Values estimated by a neural network (not calculations).

Formula	Theory	Remark	Threshold shift [V]
a-SiO2/a-HfO2 (oxide layer: 75% Mg + 25% Zr)	ML-r²SCAN	a learned potential made the glass; this method failed a lab check; the HfO2 is largely crystalline	-0.279
amorphous SiO2/HfO2 with an oxide layer of 75% Ag and 25% Ti	ML-r²SCAN	a learned potential made the glass; this method failed a lab check; the HfO2 is largely crystalline	-0.859
a-SiO2/a-HfO2 (oxide layer: 75% P + 25% Ga)	ML-r²SCAN	a learned potential made the glass; this method failed a lab check; the HfO2 is largely crystalline	-0.298
amorphous SiO2/HfO2 with an oxide layer of 75% Ac and 25% P	ML-r²SCAN	a learned potential made the glass; this method failed a lab check; the HfO2 is largely crystalline	-0.564